Surrogate-model predictions

formula, symmetry, case, theory, remark, result
polar orthorhombic HfO2, Pca21, extra Cr atom between lattice sites and C occupying one O site side by side, estimated HSE06, shallow levels aren't counted, transition level above valence band (+1/0) 3.04 eV
4H-SiC, -, nearest-neighbor pair of substitutional O on the C sublattice and Au replacing a Si atom, ML-predicted HSE06, shallow levels aren't counted, transition level above valence band (0/-1) 1.87 eV